Estimates from a network trained on simulations for materials that may not exist (not simulated directly).

Ba3SrCa2Si4O14 (space group Cm) / ML-DFT-r2SCAN / electron effective mass 0.5 m_e
amorphous Si0.41Al0.33Ta0.26O1.152N0.542 / an ML model of a learned potential / density 4.4 g/cm³
Th2FeC2 (space group I4/mmm) / ML-DFT-r2SCAN / plasma frequency 2.8 eV
indium(101)/AlGa3N4(010) [wurtzite (11-20)] stack / ML-r²SCAN+rVV10 (remark: this method failed a lab check) / work of separation 1.2 J/m²
monolayer MoS2 on Bi(01-12) / ML-r²SCAN+rVV10 / unrelaxed work of separation 0.4 J/m²
amorphous Si74Mg26 oxide / an ML model of a learned potential / density 2.3 g/cm³
B4N (space group R-3m), Al on N's site / ML-DFT-HSE06 (remark: further charges may be stable) / transition level above valence band (0/-1) 2.3 eV
O-terminated diamond(001) covered by PtCoO2 / ML-r²SCAN with HSE06 band edges (remark: this method failed a lab check) / electron barrier 3.1 eV
OsCo on top of a-HfO2 / ML-DFT-r2SCAN (remark: a learned potential made the glass) / unrelaxed work of separation 2.3 J/m²
amorphous Si0.55Ca0.45O0.477N0.715 / ML-r²SCAN+rVV10 (remark: a learned potential made the glass) / formation energy -2.0 eV/atom
Nb2GaFe2Ge3 (space group Amm2) / ML-DFT-r2SCAN / predicted band gap 0.0 eV
ruthenium(0001)/yttrium oxide (110) (bixbyite type) / ML-r²SCAN+rVV10 (remark: this method failed a lab check) / work of separation 1.5 J/m²
CaAgRhF6 (space group P42nm) / ML-DFT-HSE06 / predicted band gap 3.8 eV
RaSc2O4 (space group Ama2) / ML-DFT-HSE06 / electronic permittivity 3.8
Al0.875Ga0.125P/gallium phosphide interface (substrate: AlSb(001)) / ML-HSE06 + SOC (remark: this method failed a lab check) / hole barrier from the first layer into the second -0.4 eV
cadmium selenide/gallium antimonide interface (substrate: GaSb(001)) / ML-HSE06 + SOC (remark: this method failed a lab check) / hole barrier from the first layer into the second -1.4 eV
Nb4Ta2Si5 (space group Ibam), neutral vacancy on the Si sublattice (VSi), Si-rich growth conditions / ML-DFT-r2SCAN / formation energy 2.1 eV
zinc oxide (000-1) covered by IrGe / ML-r²SCAN with HSE06 band edges (remark: this method failed a lab check) / electron barrier 0.0 eV
Dy4NGa12 (space group Im-3m), Ga and N on each other's sites, charge: 0 / ML-DFT-r2SCAN / energy to exchange two nearby atoms 3.0 eV
amorphous Zr65Mo21Ni5N9 / ML-DFT-r2SCAN (remark: a learned potential made the glass; the modulus is about 15% above a fully relaxed glass's) / Young's modulus 93 GPa
(120) SrNiSn3 surface (space group Pmn21) / ML-DFT-r2SCAN / adsorption energy of O by r2SCAN -0.5 eV
amorphous Si0.57Sc0.43O1.211N0.383 / ML-DFT-r2SCAN (remark: a learned potential made the glass) / formation energy -2.7 eV/atom
ErMoB3 (space group Cmcm) / ML-DFT-r2SCAN / formation energy -0.7 eV/atom
3C-SiC(110) covered by α-FeSi2 / ML-r²SCAN with HSE06 band edges (remark: this method failed a lab check) / electron barrier 0.5 eV